The following values are all machine-learning estimates of the named functional's results, rather than calculations or measurements. Some random noise has been added.

Evaluating the binding energy (energy released when two neutral defects form a neutral pair) for Si at a site normally held by F adjacent to Sb occupying one Ca site in fluorite CaF2 with ML-predicted HSE06 gives about 4.2 eV.
The complex binding energy (sum of the two neutral formation energies minus that of the neutral pair) for the Li_i defect with the Te-on-O substitution as its nearest neighbour in rutile TiO2, according to ML-predicted HSE06, is -0.6 eV.
In ML-predicted r2SCAN, the segregation energy (best interface site versus semiconductor bulk, negative values favour pile-up) associated with interstitial O at the interface of SiGe(001) with an overlayer of OsO2 (remark: an idealized interface) is -1.4 eV.
For an overlayer of RuAl(110) on SrHfO3(001) (orthorhombic perovskite structure) with 7.4 atoms/nm² of Cl at the buried interface (remark: this method failed a lab check: a work of adhesion's change between two substrates), the relaxed separation work (lower of the values for leaving the impurity on the film or on the substrate) at the ML-predicted r2SCAN+rVV10 level of theory is 0.56 J/m2.
The short answer is that the ML-predicted HSE06 total association energy (energy released when the vacancy and all dopants come together, all species neutral) for a single BiB3V defect in Si (Fd-3m) is 4.4 eV.
For interstitial Co at the interface of SiGe(110) with an overlayer of Mo3Si (remark: an idealized interface), ML-predicted r2SCAN gives the energy of segregation (dopant at the optimal interface site minus dopant in the semiconductor) as -2.6 eV.
In ML-predicted r2SCAN+rVV10, the relaxed work of separation associated with the Pt(001)/In2O3(0001) (corundum structure) junction incorporating a sheet density of 3.8e14 H atoms per cm² (remark: this method failed a lab check: a work of adhesion's change between two substrates) is 1.5 J/m².
Entry for a single N interstitial at the boundary between Si(001) and a film of amorphous Ta0.9Nb0.1O2.5 (remark: an idealized interface; a learned potential made the glass): ML-predicted r2SCAN segregation energy (final minus initial energy as the dopant leaves the semiconductor interior for the best interface site) = -0.6 eV.
If you need the solute segregation energy (energy with the dopant at its preferred interface site less that with it in the semiconductor) for the C-on-Si substitution at the plane of contact between Nb3Ge and Si(111) (remark: an idealized interface), ML-predicted r2SCAN gives -0.8 eV.
The ML-predicted HSE06 result for the neutral-state binding energy of one B atom in place of a host Ga atom as a nearest neighbour of the Sc_Ga substitutional defect in GaN (P63mc) is 1.2 eV.
In this work, the defect binding energy (pair and separate parts all uncharged, positive means bound) for the first-neighbour pair formed by Zn substituting for Ge and Cl substituting for O in quartz-type GeO2 at the ML-predicted HSE06 level is 5.72 eV.
The predicted pair stabilization energy (energy saved by combining two neutral defects into a neutral complex) for Ge (Fd-3m) containing one Cd atom in place of a host Ge atom and a single Al interstitial as nearest neighbours, using ML-predicted HSE06, is about 1.97 eV.
We consider an interstitial Ag atom at the interface between VH2 and Si(001) (remark: an idealized interface), for which the ML-predicted r2SCAN segregation energy (minimum dopant energy over interface sites minus its energy within the semiconductor) is -2.30 eV.
Q: What is the ML-predicted r2SCAN interfacial segregation energy for the W interstitial at the interface of Si(001) with an overlayer of TiAl3 (remark: an idealized interface)? A: -2.43 eV.
The ML-predicted r2SCAN functional places the relaxed interfacial work of separation for the Al(001)-on-Ga2O3(010) (β-gallia structure) interface carrying 0.92 ML of Mg (remark: not checked against measurements) at about 1.34 J/m².
